Learned estimates of DFT results (not simulated directly).

Calculations on a (001) slab of Bi$_{6}$SiSe$_{3}$S$_{2}$ (space group C2/m, no. 12) with ML-r²SCAN+rVV10 yield a tensile surface stress averaged over directions of 0.20 N/m.

With ML-r²SCAN+rVV10, we obtain for a (100) slab of Rb$_{2}$InTe$_{5}$ (space group I4/mcm, no. 140) a tensile surface stress averaged over directions of 0.13 N/m.